About these data: all values are estimated by a machine-learned model of the named method and are neither calculated nor measured. Some random noise has been added.

The surrogate r²SCAN result for the segregation energy (energy change on moving the dopant from inside the semiconductor to its most stable interface site) of substitutional sulfur at the interface that SiGe(001) forms with HfSi (remark: an idealized interface) is -3.0 eV.
For the interfacial segregation energy (energy at the preferred interface site, taking the semiconductor interior as zero) for substitutional nitrogen on the Ge site at the interface of Hf5Si3 on Ge(111) (remark: an idealized interface), the surrogate r²SCAN value is about -5.2 eV.
The surrogate r²SCAN dopant segregation energy (positive if the dopant prefers the semiconductor interior to every interface site) for the scandium interstitial at an interface site in the Zr/Si(111) stack (remark: an idealized interface) is -2.1 eV.
For the segregation energy (minimum dopant energy over interface sites minus its energy within the semiconductor) for a single hydrogen interstitial in the interfacial region of Pd/SiGe(110) (remark: an idealized interface), the surrogate r²SCAN value is about -1.2 eV.
The segregation energy (final minus initial energy as the dopant leaves the semiconductor interior for the best interface site) obtained with surrogate r²SCAN for an interface between Pd3P and SiGe(001) containing an interstitial sulfur atom (remark: an idealized interface) is -3.1 eV.
The value we adopt for the surrogate r²SCAN solute segregation energy (energy with the dopant at its preferred interface site less that with it in the semiconductor) of the zinc-on-Si substitution at the junction of YSb and Si(001) (remark: an idealized interface) is -1.5 eV.
If surrogate r²SCAN is used for an interface between TaRh3 and Si(001) containing selenium substituting for Si (remark: an idealized interface), the resulting segregation energy per dopant atom is -1.7 eV.
Going by surrogate r²SCAN, the segregation energy per atom (most stable interface position minus a position inside the semiconductor) for the selenium-on-Ge substitution at the junction of Nb5Si3 and Ge(001) (remark: an idealized interface) should be -2.6 eV.
If you need the segregation energy (final minus initial energy as the dopant leaves the semiconductor interior for the best interface site) for substitutional tellurium at the Si(001) face beneath a layer of Au2Ga (relaxed from COD 1510410) (remark: an idealized interface), surrogate r²SCAN gives -1.8 eV.
Checked the surrogate r²SCAN dopant segregation energy (best interface site relative to the semiconductor interior, negative if the interface is preferred) for one zinc atom in place of a host Si atom placed at the Si0.6Ca0.4O1.16N0.29-on-SiGe(001) interface (remark: an idealized interface; a learned potential made the glass) and got -0.48 eV.
Based on surrogate r²SCAN, the segregation energy (final minus initial energy as the dopant leaves the semiconductor interior for the best interface site) for one gold atom in an interstitial position at the interface of Ge(110) with an overlayer of Yb (fcc) (remark: an idealized interface) is estimated at about -3.1 eV.
We consider one boron atom in place of a host Si atom placed at the RhBi-on-Si(001) interface (remark: an idealized interface), for which the surrogate r²SCAN segregation energy (dopant energy at the best interface site minus that inside the semiconductor) is -0.5 eV.
Applied to VRh3 (relaxed from COD 1523066) on Si(111) with bismuth substituting for Si at the interface (remark: an idealized interface), surrogate r²SCAN gives the solute segregation energy (energy with the dopant at its preferred interface site less that with it in the semiconductor) as -1.0 eV.
The minimum segregation energy (interface minus semiconductor interior, at the most favourable site) for phosphorus on a host lattice site at the interface of SiGe3(001) with an overlayer of Y0.9Hf0.1O1.55 (remark: an idealized interface; a learned potential made the glass), according to surrogate r²SCAN, is about -0.7 eV.
When aluminum on the Si sublattice at the plane of contact between Sn and Si(001) (remark: an idealized interface) is treated with surrogate r²SCAN, the minimum segregation energy (interface minus semiconductor interior, at the most favourable site) is -1.10 eV.
When one carbon atom in place of a host Si atom at the junction of ZrGe2 (C49) and SiGe(001) (remark: an idealized interface) is treated with surrogate r²SCAN, the dopant segregation energy (best interface site relative to the semiconductor interior, negative if the interface is preferred) is 0.1 eV.
Q: What is the surrogate r²SCAN energy of segregation (dopant at the optimal interface site minus dopant in the semiconductor) for interstitial palladium at the interface that Si(110) forms with V3Si (remark: an idealized interface)? A: about -2.0 eV.
